Machine-learning estimates, not calculations

With ML-predicted HSE06, we obtain for the nearest-neighbour pair of Ta at a site normally held by Zr and Sr substituting for Zr in monoclinic ZrO2 a binding energy associated with Sr_Zr(-2) + Ta_Zr(+1) → Sr_Zr–Ta_Zr(-1) of 0.51 eV.